Estimates, from a fitted model

# ML-estimated bandgap [eV]; ML-estimated Debye temperature [kelvin]; ML-estimated linear expansion coefficient [10⁻⁶/K]
TmLi3Te3, 1.73 215 20.8
K0.04Na2.96FeO3 (potassium sodium iron oxide), 2.33 406 20.9
Li0.05Cs0.95CdBr3 (lithium cesium cadmium bromide), 4.05 141 29.5
HgBrSe, 2.23 123 27.9
MgH0.08F1.92, 11.80 615 11.4
CeTeF, 1.66 249 15.5
CuAl0.84Ga0.16O2, 3.26 583 7.4
CsCdAu3C6N6, 3.79 157 19.4
Li2In2Ge0.05Si0.95Se6, 2.57 217 11.1
MnMgSn2N4, 1.53 519 7.3
In2Se2.5Te0.5, 1.52 165 9.1
CsAuCl4 (cesium gold chloride), 2.43 111 35.9
Cs2Sn0.93In0.14I5.86, 1.19 98.8 37.6
Ba6ZrHg6S14 (barium zirconium mercury sulfide), 2.19 190 13.4
Y4Hg7Se13 (yttrium mercury selenide), 1.46 160 9.9
CuBaSeO [Pnma, No. 62], 1.24 232 16.3